ML-HSE06 hybrid DFT gives the point defect C_{O} in B1 MgO (remark: further charges may be stable) a transition level above valence band (0/-1) of 3.7 eV.

ML-HSE06 hybrid DFT predicts that O on In's site in BiInSe3 in R3m (remark: further charges may be stable) has a transition level above valence band (0/-1) of 0.4 eV.

ML-r2SCAN with HSE06 band edges gives the point defect v_{Ag} in Ag₂Se₄SiZn in #82 (remark: further charges may be stable) a transition level above valence band (0/-1) of 0.1 eV.

ML-HSE06 hybrid DFT predicts that the point defect v_{Ba} in Ba₄CuInS₆ in #14 (remark: further charges may be stable) has a transition level above valence band (0/-1) of 0.4 eV.